Every entry in this file is a machine-learned estimate of what the listed functional would return, not a calculated or measured result. Some random noise has been added.

For a defect pair in 1L MoSe<sub>2</sub> with In on the Mo sublattice next to Bi substituting for Se, the pair binding energy (energy of the isolated neutral defects minus that of the neutral pair) at the estimated HSE level of theory is 1.1 eV.
For an interface holding 0.38 ML of N between Ag(111) and OsO<sub>2</sub>(101) (rutile structure) (remark: this method has passed no lab check, and failed one on pairs that react), the work of adhesion (energy per area to part the interface into relaxed surfaces, leaving the impurity where the energy is lower) expected from estimated r2SCAN+rVV10 is 1.02 J/m².
Method: estimated r²SCAN; property: relaxed work of separation; structure: an interface holding P at a coverage of 0.20 ML between Ru(0001) and Sr-ended SrSnO<sub>3</sub>(010) (orthorhombic perovskite structure) (remark: not checked against measurements); value: 0.8 J/m².
The entry for B on the Ge sublattice at the buried interface of NbGe<sub>2</sub> (CrSi2 type)-covered Ge(110) (remark: an idealized interface) records the estimated r²SCAN dopant segregation energy (best interface site relative to the semiconductor interior, negative if the interface is preferred) as about -0.05 eV.
For the As_Si substitutional defect placed at the NiGe-on-SiGe(001) interface (remark: an idealized interface), the solute segregation energy (energy with the dopant at its preferred interface site less that with it in the semiconductor) expected from estimated r²SCAN is -0.9 eV.
Estimated r2SCAN+rVV10 relaxed film-substrate work of separation for Y<sub>2</sub>O<sub>3</sub>(110) (bixbyite structure) coated with Co(0001), with 11.4 atoms/nm² of Cr at the boundary (remark: this method failed a lab check: a work of adhesion's change between two substrates): about 1.6 J/m².
In the estimated r²SCAN description of the P_Si substitutional defect placed at the Mo-on-Si(001) interface (remark: an idealized interface), the dopant segregation energy (best interface site relative to the semiconductor interior, negative if the interface is preferred) is -0.4 eV.
Q: What is the estimated HSE association energy for neutral pair from neutral constituents (positive = bound) for the Zn–Ga complex (Zn_i–Ga_Ge) in α-Ge? A: 1.00 eV.
Evaluating the complex binding energy for neutral pair from neutral constituents (energy cost of separating the pair) for the zirconium–nitrogen complex (ZrSn–NO) in α-tin(II) oxide (P4/nmm) with estimated HSE gives 0.58 eV.
Estimated HSE predicts the capture energy (drop in energy on adding one neutral interstitial to the neutral cluster) for the vacancy-dopant cluster In3V in diamond cubic silicon (Fd-3m) with one Cr atom in an interstitial position attached to be 1.6 eV.
Method: estimated r2SCAN+rVV10; property: work of separation (relaxed, with the impurity staying on whichever surface gives the lower energy); structure: Ni(001) in contact with RuO<sub>2</sub>(110) (rutile structure) across an interface containing 11.5 Cl atoms per square nanometre (remark: this method has passed no lab check, and failed one on pairs that react); value: 0.8 J/m².
For C on In's site next to interstitial F in zinc-blende InP (F-43m), we find the estimated HSE binding energy (positive if they attract) (between neutral defects) to be 1.2 eV.
The value we adopt for the estimated r2SCAN+rVV10 relaxed work of separation (impurity left on the energetically preferred surface) of Sr-ended SrMoO<sub>3</sub>(001) (cubic perovskite structure) covered first with F at an areal density of 10.2 nm^-2 and then with In(101) (remark: this method has passed no lab check, and failed one on pairs that react) is about 0.6 J/m².
The estimated HSE value of the pair binding energy for neutral pair from neutral constituents (positive if bound) for a vacancy of Te next to Co on Cd's site in zinc-blende CdTe (F-43m) is about 0.7 eV.
Here the association energy (neutral defects, positive if bound) for In on Ge's site next to interstitial Mn in diamond-cubic Ge (Fd-3m) is given by estimated HSE as 1.1 eV.
Within estimated r²SCAN, the interfacial segregation energy for an interstitial W atom at the buried interface of YIn-covered Si(111) (remark: an idealized interface) comes to -1.2 eV.
